Machine-learning estimates, not calculations

the orthorhombic Ru2Si(100)/cubic Rh(100) interface was studied in surrogate r2SCAN+rVV10, where its work of interfacial separation equals 4.73 J/m2. the cubic PtAl(110)/hexagonal NbGe2(10-10) interface was studied in surrogate r2SCAN+rVV10, where its work of interfacial separation equals 3.39 J/m2. Zr(0001) on MoB2(01−12) (rhombohedral MoB2 structure) was studied in surrogate r2SCAN+rVV10 (remark: this method has passed no lab check, and failed one on pairs that react), where its work of separation (WoS) equals 4.75 J/m2. Within surrogate r2SCAN+rVV10, the cubic NaH(100)/monoclinic Cu2SiSe3(010) interface is found to have a work of interfacial separation of 0.38 J/m2. Within surrogate r2SCAN+rVV10, the trigonal Ta2N(0001)/hexagonal CoSn(20-21) interface is found to have a work of interfacial separation of 4.21 J/m2. the orthorhombic NiGe(101)/cubic CoSi(110) interface was studied in surrogate r2SCAN+rVV10, where its work of interfacial separation equals 3.04 J/m2. Within surrogate r2SCAN+rVV10, the tetragonal BaTiO3(110)/tetragonal LaCuOSe(100) interface is found to have a work of interfacial separation of 1.11 J/m2. the trigonal HfTe2(0001)/orthorhombic TaNi3(100) interface was studied in surrogate r2SCAN+rVV10, where its work of interfacial separation equals 1.42 J/m2. Within surrogate r2SCAN+rVV10, the tetragonal ZnF2(110)/cubic MgSe2(110) interface is found to have a work of interfacial separation of 1.35 J/m2. Within surrogate r2SCAN+rVV10, the orthorhombic MoP2(021)/TiSi2(111) (Fddd) interface is found to have a work of interfacial separation of 2.39 J/m2. Within surrogate r2SCAN+rVV10, the hexagonal NbAu2(10-10)/rhombohedral Zr3O(10-11) interface is found to have a work of interfacial separation of 3.87 J/m2. P-6m2 LiPd(0001) on P4/nmm Ta2Se(001) was studied in surrogate r2SCAN+rVV10, where its work of interfacial separation equals 1.38 J/m2.